Calculated results with some random noise added

approximate HSE06 run on silicon, cobalt atom at an interstitial site beside zinc substituting for silicon finished: pair binding energy at total charge 0 = 1.23 eV